A fitted model's guesses for real and hypothetical materials (not calculations).

We ran ML-HSE06 on amorphous Si40Sc31Al23La6 oxynitride with 11% N (remark: a learned potential made the glass) and found that its estimated energy gap including band tails is 4.72 eV.
We ran ML-r2SCAN+rVV10 on H24C15N2O6 (P-62m) and found that its mh is 8.2 m_e.
When the (100) face of HgMn2Se4 (I4_1/amd) is calculated with ML-RPBE, the RPBE-calculated adsorption energy E_ads for CO is -0.17 eV.
We ran ML-HSEsol on Cs16Ag7Bi8InAt48 (Fm-3m) and found that its estimated band gap is 1.13 eV.